Estimated by a model fitted to DFT

Compound & Symmetry & System & Theory & Result \\
\hline
monoclinic ZrO2 & - & P on Zr's site next to Ti on Zr's site & estimated HSE06 & binding energy of the pair in charge state +1 0.4 eV \\
HfO2 & Pca21 & O interstitial directly beside W occupying one Hf site & ML-estimated HSE06 & pair binding energy (W_Hf(+2) + O_i(0) → W_Hf–O_i(+2)) 0.06 eV \\
zinc-blende GaAs & - & Sn replacing a Ga atom beside Na at a Ga site & ML-predicted HSE06 & binding energy of the neutral pair 1.6 eV \\
4H-SiC & - & O_C substitution next to yttrium on the silicon site & ML-estimated HSE06 & binding energy evaluated at the valence band's top 1.82 eV \\